Note: every value here is a machine-learned estimate of the named method's result; none was calculated or measured. Some random noise has been added.

In the ML-predicted HSE06 description of one Mn atom in place of a host Ga atom immediately neighbouring the O interstitial in GaAs (F-43m), the pair binding energy (energy of the isolated neutral defects minus that of the neutral pair) is 0.7 eV.
The predicted relaxed work of separation (impurity left on the energetically preferred surface) for the W(110)/X2 oxyorthosilicate-type Y2SiO5(-111) junction incorporating 9.2 atoms of N per square nanometre (remark: this method failed a lab check: a work of adhesion's change between two substrates), using ML-predicted r2SCAN+rVV10, is 1.3 J/m2.
Q: What is the ML-predicted HSE06 neutral-state binding energy for a single C atom replacing Ge and O at an interstitial site on neighbouring sites in SiGe, ordered as zinc blende (the real alloy is random)? A: about 0.9 eV.
The segregation energy per atom (most stable interface position minus a position inside the semiconductor) obtained with ML-predicted r2SCAN for interstitial Al at the interface of K on Si(001) (remark: an idealized interface) is about -1.4 eV.
The ML-predicted HSE06 incremental binding energy (separate cluster and interstitial minus the combined complex, all neutral) for an extra Fe atom between lattice sites bound to a monovacancy with four Ga substituted in its first shell in Si is 1.7 eV.
Result for a substitutional Bi atom at the interface of Si(111) with an overlayer of Ag3Sb (remark: an idealized interface), ML-predicted r2SCAN level, segregation energy per atom (most stable interface position minus a position inside the semiconductor): -1.6 eV.
ML-predicted HSE06 defect-defect binding energy for a defect pair in monolayer WS2 with an extra H atom on the monolayer next to one Mn atom adsorbed on the sheet (remark: all defects neutral): 2.7 eV.
Evaluating the pairwise binding energy for the first-neighbour pair formed by the Hf_i defect and a vacant O site in bixbyite In2O3 (remark: all defects neutral) with ML-predicted HSE06 gives 0.1 eV.
Going by ML-predicted r2SCAN, the segregation energy per atom (most stable interface position minus a position inside the semiconductor) for the In-on-Si substitution where Sc3Si5 meets Si(001) (remark: an idealized interface) should be -1.5 eV.
Next is Sr substituting for Ge immediately neighbouring an extra Nb atom between lattice sites in Ge (Fd-3m), where ML-predicted HSE06 puts the neutral-pair binding energy (positive when the pair is more stable than its separate neutral parts) at 2.3 eV.
The pair dissociation energy (energy needed to split the neutral pair into isolated neutral defects) that ML-predicted HSE06 assigns to Te on the Si sublattice immediately neighbouring substitutional Mn on the Si site in Si is 2.5 eV.
Q: What is the ML-predicted r2SCAN work of separation after relaxation for the Rh(111)/β-gallia-type Ga2O3(010) stack with an amount of H equivalent to 0.57 ML between the layers (remark: not checked against measurements)? A: 1.2 J/m2.
